Machine-learning estimates (not first-principles results)

formula & space group & system & functional & remark & (+1/0) CTL above the VBM [eV] \\
\hline
Ag1 B1 S1 Te1 & Cc & hydrogen interstitial (H$_\text{i}$) & ML-r²SCAN+rVV10 with HSE06 band edges & further charges may be stable & 0.60 \\
Mg2 O8 Ti3 & P6$_3$mc & niobium at the titanium position (Nb$_\text{Ti}$) & ML-DD-RSH-CAM & further charges may be stable & 4.47 \\
Ag2 Hg1 S2 & C2/m & mercury antisite on the sulfur site (Hg$_\text{S}$) & ML-HSE & further charges may be stable & 0.86 \\
ordered Mg$_{0.5}$Cd$_{0.5}$GeAs$_2$ & I-4 & antimony at the germanium position (Sb$_\text{Ge}$) & ML-r²SCAN+rVV10 with HSE06 band edges & further charges may be stable & 1.06 \\
As1 Na1 Zn1 & Pnma & sodium vacancy (V$_\text{Na}$) & ML-HSE & further charges may be stable & 0.01 \\
SrCa4P8 & C2/m & Si on P's site & ML-HSE & further charges may be stable & 0.12 \\
ZrGeTeSe3 & Cmc21 & Te on Ge's site & ML-r²SCAN with HSE06 band edges & further charges may be stable & 0.22 \\
As3 Ga2 In1 & Cc & arsenic vacancy (V$_\text{As}$) & ML-r²SCAN+rVV10 with HSE06 band edges & further charges may be stable & 0.64 \\
Au3ScO6 & P-1 & interstitial H & ML-HSE & further charges may be stable & 1.70 \\
Ba2 O6 Ta1 Y1 & I4/m & molybdenum at the tantalum position (Mo$_\text{Ta}$) & ML-r²SCAN with HSE06 band edges & further charges may be stable & 3.43 \\
Ga1 N1 & Fm-3m & manganese at the nitrogen position (Mn$_\text{N}$) & ML-r²SCAN with HSE06 band edges & further charges may be stable & 1.73 \\
S2 W1 & P6$_3$/mmc & hydrogen interstitial (H$_\text{i}$) & ML-r²SCAN & further charges may be stable & 1.06 \\
Ca4 Nb2 O23 Sc8 Sr2 & C2/m & interstitial scandium (Sc$_\text{i}$) & ML-r²SCAN with HSE06 band edges & further charges may be stable & 4.23 \\
BaMg5As4 & P-3m1 & Al on Mg's site & ML-r²SCAN with HSE06 band edges & further charges may be stable & 1.37 \\
Cu1 O4 P1 & C2/m & phosphorus antisite on the copper site (P$_\text{Cu}$) & ML-r²SCAN+rVV10 with HSE06 band edges & further charges may be stable & 1.39 \\
ordered MgBe$_3$Te$_{1.5}$Se$_{2.5}$ & P1 & selenium vacancy (V$_\text{Se}$) & ML-r²SCAN+rVV10 with HSE06 band edges & further charges may be stable & 1.69 \\
Mg1 Mn1 Se2 & P3m1 & interstitial selenium (Se$_\text{i}$) & ML-HSE & further charges may be stable & 0.48 \\
Au1 Na2 Sb1 & Cmcm & yttrium at the sodium position (Y$_\text{Na}$) & ML-r²SCAN+rVV10 with HSE06 band edges & further charges may be stable & 0.65 \\
O9 S2 Zn3 & P2$_1$/m & promethium at the zinc position (Pm$_\text{Zn}$) & ML-r²SCAN with HSE06 band edges & further charges may be stable; 4f levels left out & 4.66 \\
Ga7ScAs8 & F-43m & As vacancy & ML-r²SCAN with HSE06 band edges & further charges may be stable & 0.85 \\
I4 O12 Sn1 & P-1 & antimony at the tin position (Sb$_\text{Sn}$) & ML-r²SCAN+rVV10 with HSE06 band edges & further charges may be stable & 2.99 \\
HgZn3S4 & I-42m & Zn on S's site & ML-HSE & further charges may be stable & 1.70 \\
Ca3 O1 Sn1 & Pm-3m & antimony at the tin position (Sb$_\text{Sn}$) & ML-HSE & further charges may be stable & 0.35 \\
Bi2ZnZrO6 & R3 & N on O's site & ML-HSE & further charges may be stable & 1.03 \\
Nd3 O6 Y1 & R-3 & yttrium vacancy (V$_\text{Y}$) & ML-r²SCAN with HSE06 band edges & further charges may be stable; 4f levels left out & 1.09 \\
Cu2ZnSnS4 & I-42m & Gd on Zn's site & ML-r²SCAN with HSE06 band edges & further charges may be stable; 4f levels left out & 1.11 \\
Ca1 Lu2 O4 & Pnma & oxygen vacancy (V$_\text{O}$) & ML-DD-RSH-CAM & further charges may be stable & 5.03 \\
As1 O10 V3 & P-4m2 & chlorine at the oxygen position (Cl$_\text{O}$) & ML-HSE & further charges may be stable & 1.84 \\
Ca4SiN4 & P21/c & Al on Si's site & ML-HSE & further charges may be stable & 0.33 \\
La4 O8 Pd1 & Cmmm & interstitial oxygen (O$_\text{i}$) & ML-r²SCAN+rVV10 with HSE06 band edges & further charges may be stable & 0.68 \\
RbOH·H$_2$O & Cmc2$_1$ & strontium at the rubidium position (Sr$_\text{Rb}$) & ML-r²SCAN with HSE06 band edges & further charges may be stable & 6.13 \\
Na2Mg2(SO4)3 & Pbcn & interstitial O & ML-r²SCAN with HSE06 band edges & further charges may be stable & 1.59 \\